Estimates for ideal, clean interfaces

According to estimated r2SCAN+rVV10, P63mc Ru7B3(0001) on Pm-3m LuMg(100) has a work of separation of 4.45 J/m². At the estimated r2SCAN+rVV10 level, BaF2 (111) with a W (110) overlayer (remark: this method failed a lab check: a work of adhesion's change between two substrates) shows a work of separation of 0.73 J/m². According to estimated r2SCAN+rVV10, a tetragonal Hf2Si (001)/NaCl-type NaI (110) junction (remark: this method failed a lab check: work of separation) has a work of separation of 0.84 J/m². At the estimated r2SCAN+rVV10 level, an orthorhombic Cu3Sn (001)/rhombohedral Pt2Te3 (0001) junction shows a work of separation of 0.66 J/m². According to estimated r2SCAN+rVV10, an orthorhombic Si2N2O (100)/tetragonal KAgO (110) junction has a work of separation of 0.95 J/m². According to estimated r2SCAN+rVV10, NbB (111) with an Ir (001) overlayer (remark: this method has passed no lab check, and failed one on pairs that react) has a work of separation of 6.12 J/m². According to estimated r2SCAN+rVV10, an ε-Ni3N (0001)/cubic SnTe (111) junction (remark: this method failed a lab check: work of separation) has a work of separation of 1.73 J/m². According to estimated r2SCAN+rVV10, a trigonal ZrTe2 (0001)/cubic Mg2Ge (111) junction (remark: this method failed a lab check: work of separation) has a work of separation of 0.64 J/m². At the estimated r2SCAN+rVV10 level, an orthorhombic Zr3AlN (021)/cubic LuPd (100) junction shows a work of separation of 3.45 J/m². At the estimated r2SCAN+rVV10 level, I41md NbAs(001) on Fm-3m LaTe(100) shows a work of separation of 2.16 J/m². According to estimated r2SCAN+rVV10, a TaN (10-10) [P-6m2]/tetragonal HgI2 (001) junction (remark: this method failed a lab check: work of separation) has a work of separation of 0.26 J/m². At the estimated r2SCAN+rVV10 level, a cubic AlP (110)/NaCl-type KH (100) junction shows a work of separation of 0.49 J/m². At the estimated r2SCAN+rVV10 level, a cubic LaZn (110)/hexagonal TaB2 (10-11) junction shows a work of separation of 2.57 J/m². At the estimated r2SCAN+rVV10 level, Fm-3m YB12(110) on R-3 Mo3Te4(01-12) shows a work of separation of 1.32 J/m². According to estimated r2SCAN+rVV10, a hexagonal Cr2AlC (10-10)/body-centered cubic Li (110) junction has a work of separation of 1.98 J/m². At the estimated r2SCAN+rVV10 level, a tetragonal TaRu (101)/cubic AgBr (100) junction (remark: this method failed a lab check: work of separation) shows a work of separation of 1.69 J/m².